Estimated by a model fitted to DFT

{"compound": "hexagonal MoSe₂ (0001) on top of trigonal Ba₃MgNb₂O₉ (0001)", "method": "ML-predicted r²SCAN+rVV10", "work of separation [J/m²]": 0.45}
{"compound": "orthorhombic Ba₂ZnSb₂ (010) on top of cubic Cs₂SnCl₆ (100)", "method": "ML-predicted r²SCAN+rVV10", "work of separation [J/m²]": 0.26}